Calculated results with some random noise added

approximate HSE06 run on Si, Bi_Si-V_Si pair [+1], diamond-cubic (remark: r2SCAN's barrier changed by -0.30 eV from the smaller supercell to the larger, so it may not be converged in the cell's size; In r2SCAN, at the lowest form, the triplet lies only +0.11 eV from the closed shell before it relaxes, and it has a path only in the smaller cell) finished: migration energy (in all three dimensions) = 1.36 eV
approximate HSE06 run on rock-salt MgO, Li on Mg's site next to Li on Mg's site finished: fixed-charge binding energy for Li_Mg(-1) + Li_Mg(0) → Li_Mg–Li_Mg(-1) = -0.01 eV